Neither calculated nor measured, every value below is a machine-learned model's estimate of what the named method would find. Some random noise has been added.

ML-predicted HSE06 | a single SP2V defect in diamond cubic Si (Fd-3m) | total complex binding energy (summed formation energies of the neutral constituents minus that of the neutral cluster) | 6.2 eV
We consider Ba on Ge's site next to interstitial Mn in zinc-blende SiGe (F-43m, an ordered alloy), for which the ML-predicted HSE06 binding energy (positive if they attract) (between neutral defects) is 2.4 eV.
We report the ML-predicted HSE06 binding energy of the complex (> 0 is attractive) for neutral pair from neutral constituents for a Co–Ru defect pair (Coᵢ–Ruᵢ) in zinc-blende SiGe (ordered alloy) as 1.2 eV.
ML-predicted HSE06 binding energy (positive if they attract) (between neutral defects) for Mn on Si's site next to Re on Si's site in diamond cubic Si (Fd-3m): 2.08 eV.
This section concerns a defect pair of a vanadium substitutional and an Ag interstitial in Ge (germanium), whose pairing energy for neutral defects (isolated defects minus complex) in ML-predicted HSE06 is 0.73 eV.
For the defect in diamond cubic silicon (Fd-3m) made by adding a single W interstitial to a dopant-vacancy complex of composition Ge4V, ML-predicted HSE06 gives the interstitial binding energy (relative to the existing neutral cluster and a distant neutral interstitial, positive if bound) as about 2.7 eV.
Going by ML-predicted HSE06, the binding energy E_b (neutral pair from neutral constituents, positive means attraction) for the In-Li pair (In_Ge–Liᵢ) in diamond-cubic Ge should be 1.2 eV.
Checked the ML-predicted HSE06 incremental interstitial binding energy for Si containing an extra Au atom between lattice sites attached to the vacancy-centred N3V cluster (remark: all defects neutral) and got about 3.4 eV.
Method: ML-predicted HSE06; property: pair binding energy (> 0 is attractive) for neutral defects; structure: a pair made of a substitutional Ba impurity at the Si site and a substitutional vanadium impurity at the Si site in zinc-blende SiGe (#216, compositionally ordered alloy); value: about 1.9 eV.
For the defect in diamond-cubic germanium made by adding the Ta_i defect to a single C3V defect, the sequential binding energy (energy with which the preformed neutral cluster holds one further neutral interstitial) expected from ML-predicted HSE06 is about 6.03 eV.
The association energy for neutral pair from neutral constituents (isolated defects minus complex) obtained with ML-predicted HSE06 for interstitial copper next to interstitial hydrogen in zincblende GeSi (F-43m, ordered alloy structure) is about 0.88 eV.
The ML-predicted HSE06 prediction for the Eb for neutral defects (energy cost of separating the pair) of a pair made of an interstitial Zn atom and a substitutional In impurity at the Ge site in zinc blende Si0.5Ge0.5 (alloy in an ordered configuration) is about 1.9 eV.
In the ML-predicted HSE06 description of the complex formed by an interstitial C atom and substitutional In in Ge, the binding energy (positive if they attract) (between neutral defects) is 0.78 eV.
